{"formula": "cubic CaTe (100)/6H SiC (10-10) stack", "xc": "ML-r2SCAN+rVV10 with HSE06 band edges", "valence band discontinuity ΔEv (positive if higher in CaTe) [eV]": 0.6}
{"formula": "B1 MgO (100)/tetragonal ZnSiAs2 (101) stack", "xc": "ML-r2SCAN+rVV10 with HSE06 band edges", "valence band discontinuity ΔEv (positive if higher in MgO) [eV]": -2.1}
{"formula": "trigonal MgO2H2 (0001)/tetragonal PrOI (001) stack", "xc": "ML-r2SCAN+rVV10 with HSE06 band edges", "remark": "4f levels left out", "valence band discontinuity ΔEv (positive if higher in MgO2H2) [eV]": 1.2}
{"formula": "trigonal MgCl2 (0001)/1:2 ordered perovskite Ba3MgNb2O9 (0001) stack", "xc": "ML-r2SCAN+rVV10 with HSE06 band edges", "valence band discontinuity ΔEv (positive if higher in MgCl2) [eV]": -4.2}
{"formula": "R-3m KPrS2(0001) on Fm-3m RbBr(100)", "xc": "ML-r2SCAN+rVV10 with HSE06 band edges", "remark": "4f levels left out", "valence band discontinuity ΔEv (positive if higher in KPrS2) [eV]": 2.2}
{"formula": "orthorhombic K2PtS2 (011)/cubic CuI (110) stack", "xc": "ML-r2SCAN+rVV10 with HSE06 band edges", "valence band discontinuity ΔEv (positive if higher in K2PtS2) [eV]": 0.3}
{"formula": "orthorhombic AlO2H (100)/AlSe (0001) [P-6m2] stack", "xc": "ML-r2SCAN+rVV10 with HSE06 band edges", "valence band discontinuity ΔEv (positive if higher in AlO2H) [eV]": -2.3}
{"formula": "cubic LiBr (110)/BaCaTi2O6 (100) [I4mm] [perovskite (110)] stack", "xc": "ML-r2SCAN+rVV10 with HSE06 band edges", "valence band discontinuity ΔEv (positive if higher in LiBr) [eV]": 0.3}
{"formula": "PbFCl-type LaSF (001)/spinel MgSc2S4 (110) stack", "xc": "ML-r2SCAN+rVV10 with HSE06 band edges", "valence band discontinuity ΔEv (positive if higher in LaSF) [eV]": -0.3}
{"formula": "rhombohedral ZnSnF6 (01-12)/rhombohedral Sb2Te2Se (0001) stack", "xc": "ML-r2SCAN+rVV10 with HSE06 band edges", "valence band discontinuity ΔEv (positive if higher in ZnSnF6) [eV]": -6.2}
{"formula": "anti-K2NiF4-type Ca4Bi2O (001)/hexagonal CdSe (11-20) stack", "xc": "ML-r2SCAN+rVV10 with HSE06 band edges", "valence band discontinuity ΔEv (positive if higher in Ca4Bi2O) [eV]": 1.7}
{"formula": "P4/nmm BiOI(001) on R-3m NaHF2(01-12)", "xc": "ML-r2SCAN+rVV10 with HSE06 band edges", "valence band discontinuity ΔEv (positive if higher in BiOI) [eV]": 3.0}
{"formula": "orthorhombic perovskite YScO3 (110)/α-GaGeTe (0001) stack", "xc": "ML-r2SCAN+rVV10 with HSE06 band edges", "valence band discontinuity ΔEv (positive if higher in YScO3) [eV]": -1.5}
{"formula": "tetragonal FeGa3 (111)/tetragonal AlInAs2 (100) [zincblende (110)] stack", "xc": "ML-r2SCAN+rVV10 with HSE06 band edges", "valence band discontinuity ΔEv (positive if higher in FeGa3) [eV]": 0.3}
{"formula": "tetragonal ZnSiAs2 (110)/tetragonal BaSrTi2O6 (100) [perovskite (110)] stack", "xc": "ML-r2SCAN+rVV10 with HSE06 band edges", "valence band discontinuity ΔEv (positive if higher in ZnSiAs2) [eV]": 3.3}
{"formula": "Fm-3m MgO(100) on Pnma Bi2S3(100)", "xc": "ML-r2SCAN+rVV10 with HSE06 band edges", "valence band discontinuity ΔEv (positive if higher in MgO) [eV]": -0.5}
{"formula": "γ-Ca2GeO4 (010)/cubic Ge (100) stack", "xc": "ML-r2SCAN+rVV10 with HSE06 band edges", "valence band discontinuity ΔEv (positive if higher in Ca2GeO4) [eV]": -4.0}
{"formula": "tetragonal Cu2HgGeS4 (001)/hexagonal InN (11-20) stack", "xc": "ML-r2SCAN+rVV10 with HSE06 band edges", "valence band discontinuity ΔEv (positive if higher in Cu2HgGeS4) [eV]": 0.3}
{"formula": "cubic BaO (100)/cubic InP (110) stack", "xc": "ML-r2SCAN+rVV10 with HSE06 band edges", "valence band discontinuity ΔEv (positive if higher in BaO) [eV]": -1.0}
{"formula": "tetragonal Sr2TiO4 (001)/GeSe2 (010) [Ibam] stack", "xc": "ML-r2SCAN+rVV10 with HSE06 band edges", "valence band discontinuity ΔEv (positive if higher in Sr2TiO4) [eV]": 0.9}
{"formula": "cubic KCl (100)/hexagonal SrAgP (10-10) stack", "xc": "ML-r2SCAN+rVV10 with HSE06 band edges", "valence band discontinuity ΔEv (positive if higher in KCl) [eV]": -5.0}
{"formula": "tetragonal GeO2 (110)/cubic HfO2 (110) stack, coincidence cell 2", "xc": "ML-r2SCAN+rVV10 with HSE06 band edges", "valence band discontinuity ΔEv (positive if higher in GeO2) [eV]": -0.6}
{"formula": "Imma Zn2SnO4(101) [spinel (111)] on P4/nmm Ba2OTe(001)", "xc": "ML-r2SCAN+rVV10 with HSE06 band edges", "valence band discontinuity ΔEv (positive if higher in Zn2SnO4) [eV]": -1.7}
{"formula": "Cmce KO(110) on P42/mnm TiO2(101)", "xc": "ML-r2SCAN+rVV10 with HSE06 band edges", "valence band discontinuity ΔEv (positive if higher in KO) [eV]": 0.9}
{"formula": "orthorhombic CaZrO3 (010)/monoclinic Bi2Se3O10 (100) stack", "xc": "ML-r2SCAN+rVV10 with HSE06 band edges", "valence band discontinuity ΔEv (positive if higher in CaZrO3) [eV]": 0.5}
{"formula": "monoclinic TaON (100)/cubic BeS (100) stack, coincidence cell 2", "xc": "ML-r2SCAN+rVV10 with HSE06 band edges", "valence band discontinuity ΔEv (positive if higher in TaON) [eV]": -1.1}
{"formula": "Fd-3m MgAl2O4(111) on Pnma CaMnO3(010)", "xc": "ML-r2SCAN+rVV10 with HSE06 band edges", "valence band discontinuity ΔEv (positive if higher in MgAl2O4) [eV]": -0.4}
{"formula": "cubic NaF (100)/cubic PbS (100) stack", "xc": "ML-r2SCAN+rVV10 with HSE06 band edges", "valence band discontinuity ΔEv (positive if higher in NaF) [eV]": -4.6}
{"formula": "Fd-3m Ge(110) on R-3m RbLaSe2(11-20)", "xc": "ML-r2SCAN+rVV10 with HSE06 band edges", "valence band discontinuity ΔEv (positive if higher in Ge) [eV]": 1.9}
{"formula": "SiO2 (100) [P41212]/cubic BaSnO3 (110) stack, coincidence cell 4", "xc": "ML-r2SCAN+rVV10 with HSE06 band edges", "valence band discontinuity ΔEv (positive if higher in SiO2) [eV]": -1.2}
{"formula": "tetragonal Cu2ZnSiTe4 (103)/brownmillerite Ca2Al2O5 (010) stack", "xc": "ML-r2SCAN+rVV10 with HSE06 band edges", "valence band discontinuity ΔEv (positive if higher in Cu2ZnSiTe4) [eV]": 2.9}
{"formula": "trigonal SiO2 (10-10)/emplectite BiCuS2 (001) stack", "xc": "ML-r2SCAN+rVV10 with HSE06 band edges", "valence band discontinuity ΔEv (positive if higher in SiO2) [eV]": -3.2}